Rough figures, taken from calculations and perturbed at random

Task: estimate the approximate HSE result for C on O's site next to N on O's site in HfZrO4 (Pc) (an ordered alloy) (remark: the host may rearrange around C_O–N_O(+7); C_O–N_O(+7) may not be converged; C_O–N_O(+5) may not be converged; a level of C_O–N_O may be missing).
Answer: (7+/5+) level relative to the valence band maximum 0.65 eV

Q: What does approximate HSE give for the Va(Ge)–Si(Ge) pair in hexagonal germanium dioxide (remark: the host may rearrange around Si_Ge–v_Ge(-2); Si_Ge–v_Ge(-4) may not be converged; Si_Ge–v_Ge can rearrange into a lower defect)?
A: The (2-/4-) level relative to the valence band maximum is 4.84 eV.

Task: estimate the approximate HSE result for the La(Zr)–Ca(Zr) pair in monoclinic zirconia (P2₁/c, #14) (remark: the host may rearrange around Ca_Zr–La_Zr(0); the host may rearrange around Ca_Zr–La_Zr(-1)).
Answer: (0/-) level relative to the valence band maximum 1.05 eV

Task: estimate the approximate HSE result for the N(O)–Li(Ga) pair in monoclinic gallium oxide.
Answer: (3+/2+) level relative to the valence band maximum 2.08 eV

Q: What does approximate HSE give for the Hᵢ–N(O) pair in α-quartz silica?
A: The (+/0) level relative to the valence band maximum is 1.17 eV.

Q: What does approximate HSE give for Cl on O's site next to Zn on Al's site in α-Al2O3 (R-3c)?
A: The (+/0) level relative to the valence band maximum is 0.54 eV.